TaYSnMn (Pmmn) by ML-r2SCAN => ⟨ε2^inter⟩ (800–2500 nm) 29.3
HgBi2 (I41/amd) by ML-r2SCAN+rVV10 => ⟨ε2^inter⟩ (800–2500 nm) 57.7
In4As3Se (I-42m) by ML-r2SCAN+rVV10 => ⟨ε2^inter⟩ (800–2500 nm) 3.1
Hf4Co2Rh (R-3m) by ML-r2SCAN => ⟨ε2^inter⟩ (800–2500 nm) 33.2
YZnSn (Pnma) by ML-r2SCAN => ⟨ε2^inter⟩ (800–2500 nm) 23.6
Ca20Zn7In9Ag (Pm) by ML-r2SCAN => ⟨ε2^inter⟩ (800–2500 nm) 41.0
Bi2Nb3Se6 (P63/mcm) by ML-r2SCAN+rVV10 => ⟨ε2^inter⟩ (800–2500 nm) 9.6
LaY7Sc2 (Immm) by ML-r2SCAN => ⟨ε2^inter⟩ (800–2500 nm) 34.5
Ti4Mn2Cu12Pb9 (C2/m) by ML-r2SCAN => ⟨ε2^inter⟩ (800–2500 nm) 39.7
CoIrPtSi (F-43m) by ML-r2SCAN => ⟨ε2^inter⟩ (800–2500 nm) 27.6
Ag3Sb7Ru24Au (Immm) by ML-r2SCAN => ⟨ε2^inter⟩ (800–2500 nm) 57.2
LaSbAs (P21/m) by ML-r2SCAN+rVV10 => ⟨ε2^inter⟩ (800–2500 nm) 15.3